AlBa4BiO15Ti4 (Cmmm) was studied in ML-r²SCAN shifted to the HSE06 gap, where its 589 nm birefringence equals 0.023.
Within ML-DFT-r2SCAN, GaLaNPt (P4/nmm) is found to have a Pugh's ductility index (B/G) of 2.5.
Within ML-DFT-r2SCAN, Ac2CuO4 (I4/mmm) is found to have a predicted band gap in the presence of spin-orbit coupling of 0.5 eV.
Hf4MnRu5 (P4/mmm) was studied in ML-DFT-r2SCAN, where its electronic density of states at the Fermi level N(E_F) equals 0.34 per eV per atom.
K2LiSb (Cmcm) was studied in ML-DFT-r2SCAN, where its Fröhlich coupling constant α for holes equals 3.
C8H24As6BiN2RbS12 (R-3) was studied in ML-r²SCAN+rVV10 shifted to the HSE06 gap, where its index of refraction at 589 nm for light polarized perpendicular to the c-axis equals 2.6.
As2CeZn (P4/nmm) was studied in ML-DFT-r2SCAN, where its d ln M/d ln V equals 1.2.
Within ML-DFT-HSE06, CrCuLa3Li3S4 (P21/c) is found to have a predicted band gap in the presence of spin-orbit coupling of 0.3 eV.
The (110) surface of YTa2O5N (Pc) was studied in ML-DFT-r2SCAN, where its predicted surface bandgap E_g equals 2.8 eV.
gadolinium niobate (GdNbO4) (P2/c) was studied in ML-DFT-r2SCAN, where its average acoustic velocity equals 3.5 km/s.
Cu2FeNiO7Ti2 (P4/nmm) was studied in ML-r²SCAN+U, where its vibrational zero-point energy equals 62 meV/atom.
Within ML-DFT-r2SCAN, LiMnPaS4 (Imma) is found to have a formation energy with SOC of -1.5 eV/atom.